NbIr3 in contact with InGaAs2(001) by ML-DFT-r2SCAN → interfacial energy 1.30 J/m²
Pd2Ge in contact with H-terminated diamond(111) by ML-DFT-r2SCAN → interfacial energy 0.17 J/m²
Pt2Sn3 on 3C-SiC(001) by ML-DFT-r2SCAN → interfacial energy 1.12 J/m²
YB2 in contact with Si(110) by ML-DFT-r2SCAN → interfacial energy 0.92 J/m²
Pd2Ga in contact with InGaAs2(110) by ML-DFT-r2SCAN → interfacial energy 0.74 J/m²
LaSi2 on GaN(0001) by ML-DFT-r2SCAN → interfacial energy 0.67 J/m²
ZrRu on GaAs(110) by ML-DFT-r2SCAN → interfacial energy 0.67 J/m²
Pd2Ge on GaAs(001) by ML-DFT-r2SCAN → interfacial energy 0.95 J/m²
V2B3 on GaN(10-10) by ML-DFT-r2SCAN → interfacial energy 2.44 J/m²
ZrGa in contact with CdZnTe2(001) by ML-DFT-r2SCAN → interfacial energy 0.16 J/m²
V2Si in contact with GaAs(110) by ML-DFT-r2SCAN → interfacial energy 1.47 J/m²
CoGa in contact with SiGe(001) by ML-DFT-r2SCAN → interfacial energy 0.65 J/m²